crystal, space group, method, remark, result
WMoO2, Pnma, ML-r2SCAN, -, estimated energy gap 0.00 eV
Fe0.61Zr0.16P0.14Hf0.09 metallic glass, -, ML-r2SCAN, a learned potential made the glass, ΔE_form -0.24 eV per atom